crystal & symmetry & theory & estimated E$_g$^dir [eV] \\
\hline
C$_4$H$_2$N$_5$O$_6$Rb & Pc, #7 & ML-DFT-HSE06 & 3.80 \\